Compound; Symmetry; Method; Result
Rb3KNa2Fe2F12; R3m; ML-r²SCAN, quasi-harmonic to first order; mean linear thermal expansion coefficient at 300 K from r2SCAN 33.3 ×10⁻⁶ K⁻¹
orthorhombic C1 Hf3 Si1; Cmcm; ML-r2SCAN meta-GGA; αV/3 at 300 K 6.4 ×10⁻⁶ K⁻¹
rhombohedral zirconium molybdenum sulfide ZrMo6S8; R-3; ML-r²SCAN, quasi-harmonic to first order; mean linear thermal expansion coefficient at 300 K from r2SCAN 9.6 ×10⁻⁶ K⁻¹
AgGa3Al6; Cmc21; ML-r²SCAN, quasi-harmonic to first order; mean linear thermal expansion coefficient at 300 K from r2SCAN 18.5 ×10⁻⁶ K⁻¹